ML-r²SCAN+rVV10 gives C₂ReO₆ (0001) [#162] an E_vac − E_VBM of 6.27 eV. ML-r2SCAN predicts that GaGeO₃F (100) [#83] has an E_vac − E_VBM of 8.61 eV. ML-r2SCAN gives BaCaMgWO₆ (110) [#216] an E_vac − E_VBM of 5.92 eV. ML-r2SCAN gives Ba₂ReO₄ (001) [#85] an E_vac − E_VBM of 1.99 eV. ML-r2SCAN gives K₂AgNbO₄ (001) [#70] an E_vac − E_VBM of 4.82 eV. ML-r2SCAN predicts that Sr₂VO₄Br (112) [#57] has an E_vac − E_VBM of 6.20 eV. ML-r2SCAN predicts that ordered InSb₀.₅P₀.₅ (110) [#122] has an E_vac − E_VBM of 5.04 eV. ML-r2SCAN gives Li₃Y₆N₇ (0001) [#166] an E_vac − E_VBM of 2.55 eV. ML-r2SCAN gives the (01-18) surface of Ba3MgTe4 [R-3m] an E_vac − E_VBM of 4.50 eV. ML-r2SCAN predicts that α-La₂S₃ (100) has an E_vac − E_VBM of 6.15 eV. ML-r2SCAN gives RbZn₄As₃ (101̄4) [#166] an E_vac − E_VBM of 3.57 eV. ML-r2SCAN predicts that Cd₂ZnO₃ (100) [#44] has an E_vac − E_VBM of 5.78 eV.